Rough figures, taken from calculations and perturbed at random

Compound  Space group  System  Method  Remark  Result
cubic diamond (C)  -  P–vacancy pair (v$_{\mathrm{C}}$–P$_{\mathrm{C}}$)  approximate HSE  -  binding energy (positive if they attract) (P_C(+1) + v_C(-1) → P_C–v_C(0)) 6.05 eV
c-BN  -  complex formed by H at an interstitial site and a missing N atom (H$_{\mathrm{i}}$–v$_{\mathrm{N}}$)  approximate HSE  v_N–H_i can rearrange into a lower defect  transition level above valence band (+1/0) 3.35 eV
baddeleyite (ZrO$_{2}$)  -  complex formed by a Ta substitutional on Zr and a Ge substitutional on Zr (Ta$_{\mathrm{Zr}}$–Ge$_{\mathrm{Zr}}$)  approximate HSE  -  transition level above valence band (+2/+1) 0.51 eV
4H-SiC  -  complex formed by a S substitutional on C and a B substitutional on C (S$_{\mathrm{C}}$–B$_{\mathrm{C}}$)  approximate HSE  -  transition level above valence band (0/-1) 3.23 eV
zircon-type HfSiO$_{4}$  -  complex formed by an Y substitutional on Hf and a B substitutional on Si (Y$_{\mathrm{Hf}}$–B$_{\mathrm{Si}}$)  approximate HSE  -  transition level above valence band (-1/-2) 2.06 eV
beta-Si3N4  P63/m  O on N's site next to Si on N's site  approximate HSE  -  transition level above valence band (+2/0) 2.93 eV
AlN  -  complex formed by a Sc substitutional on Al and a Ca substitutional on Al (Sc$_{\mathrm{Al}}$–Ca$_{\mathrm{Al}}$)  approximate HSE  -  binding energy (positive if they attract) (Ca_Al(0) + Sc_Al(0) → Ca_Al–Sc_Al(0)) 0.13 eV
monoclinic HfO2  P21/c  Lu on Hf's site next to Mg on Hf's site  approximate HSE  the host may rearrange around Lu_Hf–Mg_Hf(+2); the host may rearrange around Mg_Hf(+1)  binding energy (positive if they attract) (Lu_Hf(+1) + Mg_Hf(+1) → Lu_Hf–Mg_Hf(+2)) 0.79 eV
ZnGaInO$_{4}$  P2/m  complex formed by a missing Zn atom and a W substitutional on In (v$_{\mathrm{Zn}}$–W$_{\mathrm{In}}$), ordered alloy  approximate HSE  -  binding energy (positive if they attract) (Fermi level at the conduction band's bottom) 1.34 eV
rutile SnO$_{2}$  P4$_{2}$/mnm  complex formed by an Al substitutional on Sn and an Al substitutional on Sn (Al$_{\mathrm{Sn}}$–Al$_{\mathrm{Sn}}$)  approximate HSE  -  binding energy (positive if they attract) (Fermi level at mid-gap) -0.22 eV
wurtzite GaN  P63mc  C on N's site next to P on N's site  approximate HSE  -  binding energy (positive if they attract) (C_N(0) + P_N(+1) → C_N–P_N(+1)) 1.2 eV
sinoite (Si$_{2}$N$_{2}$O)  -  complex formed by antisite N on the O sublattice and a F substitutional on O (N$_{\mathrm{O}}$–F$_{\mathrm{O}}$)  approximate HSE  F_O–N_O(-2) has rearranged away from the named sites  transition level above valence band (0/-2) 4.33 eV
zinc-blende GaAs  F-43m  Te on As's site next to a vacancy of As  approximate HSE  the host may rearrange around Te_As–v_As(0); Te_As–v_As can rearrange into a lower defect; v_As can rearrange into a lower defect  binding energy (positive if they attract) (Te_As(+1) + v_As(-1) → Te_As–v_As(0)) 0.68 eV
CdTe  -  complex formed by a Na substitutional on Cd and a Cl substitutional on Te (Na$_{\mathrm{Cd}}$–Cl$_{\mathrm{Te}}$)  approximate HSE  -  binding energy (positive if they attract) (Fermi level at the conduction band's bottom) 1.11 eV
corundum (Al$_{2}$O$_{3}$)  -  complex formed by a N substitutional on O and a Mg substitutional on Al (N$_{\mathrm{O}}$–Mg$_{\mathrm{Al}}$)  approximate HSE  -  binding energy (positive if they attract) (Mg_Al(-1) + N_O(+3) → Mg_Al–N_O(+2)) 2.01 eV
tetragonal TiSrO$_{3}$  -  complex formed by a Nb substitutional on Ti and a Mg substitutional on Ti (Nb$_{\mathrm{Ti}}$–Mg$_{\mathrm{Ti}}$)  approximate HSE  sensitive to the host's soft mode; the perfect host can distort, which the reference lacks; the host may rearrange around Mg_Ti–Nb_Ti(+1)  transition level above valence band (+1/-1) 0.77 eV